A fitted model's guesses for known or invented materials (not calculations)

## Pt5ZnBi [P4/mmm]
ML-DFT-r2SCAN results
plasma frequency: 4.45 eV